Surrogate-model predictions

{"compound": "SiGe, ordered as zinc blende (the real alloy is random)", "system": "complex of aluminum on the germanium site and zinc in place of one silicon atom", "method": "ML-HSE06", "remark": "shallow levels aren't counted", "energy of the -1/-2 transition below the conduction band bottom [eV]": 0.4}
{"compound": "InGaZnO4", "space_group": "P2/m", "system": "Ca on Ga's site next to K on In's site, an ordered alloy", "method": "surrogate HSE06", "pair binding energy at total charge -3 [eV]": -0.67}
{"compound": "3C-SiC", "space_group": "F-43m", "system": "single Cl atom replacing C with the H interstitial as its nearest neighbour", "method": "estimated HSE06", "binding energy with the Fermi level at the valence band's top [eV]": -0.98}
{"compound": "α-Al2O3", "system": "S_O-Si_Al pair", "method": "ML-predicted HSE06", "remark": "shallow levels aren't counted", "-2/-3 level relative to the VBM [eV]": 7.75}
{"compound": "β-Si3N4", "system": "one Cd atom in place of a host Si atom immediately neighbouring In at a site normally held by Si", "method": "ML-HSE06", "complex binding energy with E_F at the valence band's top [eV]": 0.54}
{"compound": "CuAu-I ordered InGaAs2", "space_group": "P-4m2", "system": "Ga atom occupying an In site next to Nb substituting for In, an ordered alloy", "method": "surrogate HSE06", "remark": "shallow levels aren't counted", "depth of the +2/0 level below the CBM [eV]": 0.34}
{"compound": "Y3Al5O12", "space_group": "Ia-3d", "system": "migration of interstitial C, garnet, charge +2", "method": "ML-estimated HSE06", "diffusion barrier [eV]": 1.37}
{"compound": "baddeleyite (ZrO2)", "system": "nearest-neighbour configuration of a single F interstitial and Zr occupying one O site", "method": "estimated HSE06", "stabilization energy of the pair in Zr_O(-1) + F_i(-1) → Zr_O–F_i(-2) [eV]": 0.78}
{"compound": "β-Ga2O3", "system": "Ga vacancy paired with an O interstitial", "method": "ML-estimated HSE06", "remark": "shallow levels aren't counted", "ε(+1/0) referenced to the valence band edge [eV]": 1.58}
{"compound": "HfZrO4", "space_group": "Pc", "system": "complex of a vacant Hf site and the Mn interstitial at nearest-neighbour separation, an ordered alloy", "method": "estimated HSE06", "neutral binding energy [eV]": 8.48}
{"compound": "hexagonal La2O3", "system": "B_La-Se_O complex", "method": "estimated HSE06", "charge-conserving binding energy for B_La(0) + Se_O(+6) → B_La–Se_O(+6) [eV]": 2.77}
{"compound": "rhombohedral LaAlO3", "space_group": "R-3c", "system": "nearest-neighbor pair of substitutional Ta on the Al sublattice and Sb in place of one La atom", "method": "ML-estimated HSE06", "remark": "shallow levels aren't counted", "E(+2/0) − E_VBM [eV]": 4.27}
{"compound": "zinc-blende GaP", "space_group": "F-43m", "system": "Se-on-P substitution next to the Be-on-Ga substitution", "method": "ML-HSE06", "binding energy when E_F lies at the conduction band's bottom [eV]": 0.61}
{"compound": "bixbyite Sc2O3", "system": "+2 state of Fe atom at an interstitial site", "method": "surrogate r2SCAN", "kinetic barrier to long-range diffusion [eV]": 1.31}
{"compound": "litharge-type SnO", "system": "1NN complex of Y occupying one Sn site with a single S atom replacing O", "method": "surrogate HSE06", "fixed-charge binding energy for S_O(0) + Y_Sn(+1) → S_O–Y_Sn(+1) [eV]": -0.05}
{"compound": "zinc-blende BAs", "system": "Cu in place of one B atom beside a Cd_B substitution", "method": "surrogate HSE06", "defect-pair binding energy for Cd_B(-1) + Cu_B(-2) → Cd_B–Cu_B(-3) [eV]": -0.8}
{"compound": "alpha-quartz GeO2", "space_group": "P3121", "system": "substitutional titanium on the germanium sublattice next to tungsten replacing a germanium atom", "method": "surrogate HSE06", "remark": "shallow levels aren't counted", "position of the +2/+1 level above the VBM [eV]": 2.88}
{"compound": "α-quartz SiO2", "system": "Y at a site normally held by Si and interstitial C side by side", "method": "surrogate HSE06", "pair binding energy (Y_Si(-1) + C_i(-2) → Y_Si–C_i(-3)) [eV]": -0.53}
{"compound": "hafnon, HfSiO4", "system": "interstitial C beside substitutional P on the Si sublattice", "method": "ML-estimated HSE06", "binding energy at E_F = the conduction band's bottom [eV]": -1.58}
{"compound": "diamond", "system": "single Cr interstitial with the Co interstitial as its nearest neighbour", "method": "ML-HSE06", "binding energy (Fermi level at the conduction band's bottom) [eV]": 2.26}
{"compound": "diamond cubic Si", "space_group": "Fd-3m", "system": "one Na atom in an interstitial position next to substitutional Ag on the Si site", "method": "ML-HSE06", "binding energy (positive if they attract) (between neutral defects) [eV]": 1.14}
{"compound": "bulk hexagonal BN", "system": "complex of carbon at a nitrogen site and antimony in place of one boron atom", "method": "ML-estimated HSE06", "remark": "shallow levels aren't counted", "+1/0 level relative to the VBM [eV]": 3.54}
{"compound": "anatase (TiO2)", "system": "Fe-on-Ti substitution in the first coordination shell of Na at a site normally held by Ti", "method": "estimated HSE06", "binding energy at E_F = the conduction band's bottom [eV]": -0.4}
{"compound": "ZrSiO4", "space_group": "I41/amd", "system": "Li_Si-Mg_Zr complex", "method": "estimated HSE06", "remark": "shallow levels aren't counted", "-3/-4 ionization level above the VBM [eV]": 3.08}
{"compound": "wurtzite AlN", "system": "Hf on Al's site next to La on Al's site", "method": "ML-estimated HSE06", "remark": "shallow levels aren't counted", "distance of the +1/0 level below the conduction band [eV]": 0.92}
{"compound": "B4 ZnO", "system": "Be on Zn's site next to Cl on O's site", "method": "ML-estimated HSE06", "association energy for Be_Zn(0) + Cl_O(+1) → Be_Zn–Cl_O(+1) [eV]": 0.41}
{"compound": "wurtzite GaN", "system": "Ti_Ga-Li_i pair", "method": "estimated HSE06", "binding energy (positive if they attract) (between neutral defects) [eV]": 0.16}
{"compound": "HfO2", "system": "C on the Hf site paired with a Hf vacancy with charge -4, monoclinic", "method": "surrogate r2SCAN", "diffusion barrier [eV]": 3.7}
{"compound": "zinc-blende ZnSe", "space_group": "F-43m", "system": "nearest-neighbor pair of an extra, interstitial O atom and a Si_Zn substitution", "method": "ML-estimated HSE06", "complex binding energy with E_F at mid-gap [eV]": 0.29}
{"compound": "bixbyite In2O3", "system": "complex of Be on the In site and Ta substituting for In", "method": "ML-estimated HSE06", "remark": "shallow levels aren't counted", "E(+2/+1) − E_VBM [eV]": 0.5}
{"compound": "bulk 2H-WS2", "system": "one Fe atom in place of a host W atom directly beside Ta at a site normally held by W", "method": "estimated HSE06", "complex binding energy, Fe_W(-2) + Ta_W(-1) → Fe_W–Ta_W(-3) [eV]": -1.1}
{"compound": "sinoite (Si2N2O)", "system": "Ba on the Si site paired with the N vacancy", "method": "ML-estimated HSE06", "remark": "shallow levels aren't counted", "0/-1 level relative to the VBM [eV]": 1.97}